Estimates for ideal, clean interfaces

Task: estimate the ML-estimated r2SCAN+rVV10 result for the Sr2SnS4(010) (Ama2)/AlInAs2(100) (P-4m2) [zincblende (110)] interface.
Answer: ideal work of separation 0.77 J/m^2